Estimated by a model fitted to DFT

Crystal & Symmetry & System & Method & Remark & Result \\
\hline
Si & - & Cd on Si moving with a neighbouring V_Si carrying total charge -4, diamond-cubic & estimated r2SCAN & - & migration barrier 1.97 eV \\
germanium & - & aluminum replacing a germanium atom paired with zinc at a germanium site & estimated HSE06 & shallow levels aren't counted & (-1/-2) level measured from the valence band maximum 0.28 eV \\
GeO2 & - & Se on the O site paired with a O vacancy in the 0 charge state, α-quartz & surrogate r2SCAN & - & activation energy for migration 3.49 eV \\
α-Al2O3 & R-3c & P substituting for O and the Zr_Al substitutional defect side by side & ML-estimated HSE06 & shallow levels aren't counted & location of ε(-1/-2) above the valence band edge 7.59 eV \\
4H-SiC & P63mc & Ti on C's site next to vanadium (V, which isn't a vacancy) on Si's site & ML-predicted HSE06 hybrid DFT & - & pairing energy (positive if bound) for Ti_C⁺ + vanadium_Si⁺ ⇌ (Ti_C-vanadium_Si)²⁺ 0.77 eV \\
beta-Ga2O3 & C2/m & 1NN complex of substitutional Zr on the Ga site with substitutional Zr on the Ga site & estimated HSE06 & - & reaction energy gain for Zr_Ga(+1) + Zr_Ga(+1) → Zr_Ga–Zr_Ga(+2) -0.31 eV \\
zinc-blende GaP & - & Mn_i interstitial beside a F_P substitution & ML-estimated HSE06 & - & binding energy (positive if they attract) (F_P(0) + Mn_i(0) → F_P–Mn_i(0)) 1.25 eV \\
alpha-quartz SiO2 & - & complex of a phosphorus atom occupying a silicon site and a zinc atom occupying a silicon site & ML-estimated HSE06 & - & neutral binding energy 6.29 eV \\